| Formula | Theory | Remark | W$_{sep}$ [J m⁻²] |
|---|---|---|---|
| orthorhombic Gd$_3$NbO$_7$(100) on a cubic PrHg(110) substrate | ML-r2SCAN+rVV10 | this method failed a lab check | 1.87 |
| hexagonal LaCu$_2$(10$\bar{1}$0) on a cubic neodymium antimonide (100) substrate, coincidence cell 2 | ML-r2SCAN+rVV10 | this method failed a lab check | 1.77 |
| hexagonal Zr$_5$Al$_3$C(10$\bar{1}$0) on a hexagonal tungsten disulfide (0001) substrate | ML-r2SCAN+rVV10 | this method failed a lab check | 0.90 |
| C2/m Nb2Se(100) on 6H SiC(0001)A, fit 2 | ML-r2SCAN+rVV10 | this method failed a lab check | 3.02 |
| cubic tantalum nitride (100) on a hexagonal yttrium disilicide (10$\bar{1}$0) substrate | ML-r2SCAN+rVV10 | this method failed a lab check | 1.96 |
| cubic aluminum(100) on a tetragonal Ta$_2$Ni(101) substrate | ML-r2SCAN+rVV10 | this method failed a lab check | 4.28 |
| orthorhombic strontium hafnate (010) on a tetragonal yttrium phosphate (100) substrate, coincidence cell 2 | ML-r2SCAN+rVV10 | this method failed a lab check | 1.36 |
| rhombohedral sodium lutetium sulfide (10$\bar{1}$4) on a hexagonal molybdenum ditelluride (0001) substrate | ML-r2SCAN+rVV10 | this method failed a lab check | 0.34 |
| Pnma SrTa2O6(100) on R-3c Al2O3(01-12), fit 2 | ML-r2SCAN+rVV10 | this method failed a lab check | 1.66 |
| cubic strontium oxide (100) on a cubic copper vanadium selenide (100) substrate | ML-r2SCAN+rVV10 | this method failed a lab check | 0.95 |
| cubic LaRu$_2$(100) on a rhombohedral strontium nitride iodide (11$\bar{2}$0) substrate | ML-r2SCAN+rVV10 | this method failed a lab check | 1.56 |
| Fm-3m BaSe(100) on I41/a BaAu2O4(100), fit 2 | ML-r2SCAN+rVV10 | this method failed a lab check | 1.35 |
| P4mm PbTiO3(210) on Pna21 CdP2(110), fit 2 | ML-r2SCAN+rVV10 | this method failed a lab check | 0.89 |
| trigonal Cs$_2$PtC$_2$(10$\bar{1}$0) on a rhombohedral RbLaO$_2$(10$\bar{1}$4) substrate | ML-r2SCAN+rVV10 | this method failed a lab check | 0.31 |
| tetragonal MnGa(001) on an orthorhombic cesium peroxide (013) substrate, coincidence cell 2 | ML-r2SCAN+rVV10 | this method failed a lab check | 0.38 |
| cubic sodium(110) on a monoclinic Pd$_7$Se$_2$(001) substrate | ML-r2SCAN+rVV10 | this method failed a lab check | 1.75 |
| I41/amd YSi2(001) on F-43m BN(110) | ML-r2SCAN+rVV10 | this method failed a lab check | 0.80 |
| cubic zirconium carbide (100) on a ScMg(100) [Pm$\bar{3}$m] substrate | ML-r2SCAN+rVV10 | this method failed a lab check | 2.33 |
| cubic rubidium hydride (100) on a hexagonal tungsten disulfide (0001) substrate | ML-r2SCAN+rVV10 | this method failed a lab check | 0.25 |
| P4/mcc TaTe4(100) on P-1 CaGe2O5(10-1) | ML-r2SCAN+rVV10 | this method failed a lab check | 0.41 |
| I4/mcm Hf2Ge(211) on Fm-3m Pb(100) | ML-r2SCAN+rVV10 | this method failed a lab check | 1.91 |
| cubic lanthanum hafnate (110) on a rhombohedral Ga$_7$Te$_{10}$(01$\bar{1}$2) substrate | ML-r2SCAN+rVV10 | this method failed a lab check | 0.62 |
| P-6m2 MoC(11-20) on Pm-3m LaMg(111) | ML-r2SCAN+rVV10 | this method failed a lab check | 3.24 |
| cubic Co$_2$FeAl(100) on an orthorhombic YCuS$_2$(100) substrate, coincidence cell 2 | ML-r2SCAN+rVV10 | this method failed a lab check | 1.75 |
| trigonal magnesium iodide (0001) on a tetragonal AlInP$_2$(112) [zincblende (110)] substrate | ML-r2SCAN+rVV10 | this method failed a lab check | 0.19 |
| cubic Ta$_3$Al$_2$C(110) on a monoclinic tantalum ditelluride (20$\bar{1}$) substrate | ML-r2SCAN+rVV10 | this method failed a lab check | 1.48 |
| trigonal AgScSe$_2$(10$\bar{1}$0) on a lanthanum monogermanide (001) [Cmcm] substrate | ML-r2SCAN+rVV10 | this method failed a lab check | 1.40 |
| tetragonal Ca$_4$Sb$_2$O(001) on an orthorhombic bismuth niobate (100) substrate | ML-r2SCAN+rVV10 | this method failed a lab check | 1.06 |
| cubic MgSe$_2$(110) on a tetragonal potassium tetrachloropalladate(II) (001) substrate | ML-r2SCAN+rVV10 | this method failed a lab check | 0.25 |
| rhombohedral Zr$_3$O(0001) on a hexagonal tungsten diselenide (0001) substrate | ML-r2SCAN+rVV10 | this method failed a lab check | 1.54 |
| Fm-3m Be2C(111) on Pnma Mg2SiO4(010) | ML-r2SCAN+rVV10 | this method failed a lab check | 1.25 |
| cubic yttrium platinum antimonide (110) on a cubic potassium bromide (100) substrate | ML-r2SCAN+rVV10 | this method failed a lab check | 0.50 |